InTa3O9 (C2/c, No. 15); ML-r2SCAN+rVV10; estimated energy gap 4.19 eV
monolayer MoTe2 on NiAl(110); ML-r2SCAN+rVV10; unrelaxed work of separation W_sep 0.78 J/m²
YRh2Pt5Al4 (I4/mmm, No. 139); ML-r2SCAN meta-GGA; plasma frequency ω_p 4.03 eV
amorphous Si79Al17N4 oxynitride with 65% N; ML-r2SCAN+rVV10 (remark: a learned potential made the glass); density ρ 2.97 g/cm3
CaIr2Sn2 (P4/nmm, No. 129); ML-r2SCAN meta-GGA; plasma frequency ω_p 3.73 eV
SrAs (P-62m), Si on As's site; ML-HSE06 hybrid DFT (remark: further charges may be stable); (0/-) CTL above the VBM 0.55 eV
Fm-3m Co (100)/F-43m AlSb (100) stack; ML-r2SCAN+rVV10 with HSE06 band edges (remark: this method failed a lab check); n-type barrier height 1.24 eV
Li2CrVS4 (C2/m, No. 12); ML-r2SCAN meta-GGA; Tr(κ_L)/3 of the isotopically pure material at room temperature (BTE, r2SCAN functional) 5.0 W/mK